Surrogate-model predictions

compound  space group  system  theory  remark  result
4H-SiC  -  C interstitial with substitutional W on the C site as its nearest neighbour  ML-predicted HSE06  -  binding energy associated with W_C(0) + C_i(-1) → W_C–C_i(-1) 2.41 eV
Al2O3  -  interstitial Cr atom [+1], θ-phase  ML-r2SCAN  -  diffusion barrier 0.42 eV
wurtzite ZnO  P63mc  first-neighbour pair formed by B occupying one Zn site and the In-on-Zn substitution  surrogate HSE06  -  stabilization energy of the pair in B_Zn(+1) + In_Zn(+1) → B_Zn–In_Zn(+2) -0.36 eV
beta-Si3N4  -  Mg_Si-Zr_Si complex  ML-HSE06  shallow levels aren't counted  thermodynamic +1/0 level above the valence band 0.16 eV
wurtzite GaN  P63mc  W_Ga-N_i pair  ML-HSE06  -  energy lowering upon pairing, W_Ga(+2) + N_i(+1) → W_Ga–N_i(+3) -0.06 eV
bixbyite In2O3  -  W on In's site next to interstitial Cl  estimated HSE06  -  pair binding energy for a Fermi level at mid-gap -0.99 eV
diamond cubic Si  Fd-3m  one Mn atom in an interstitial position and Sn on the Si sublattice side by side  surrogate HSE06  shallow levels aren't counted  transition level above valence band (+2/+1) 0.34 eV
α-quartz SiO2  -  Sn replacing a Si atom beside Ga substituting for Si  ML-predicted HSE06  shallow levels aren't counted  -1/-2 ionization level above the VBM 7.29 eV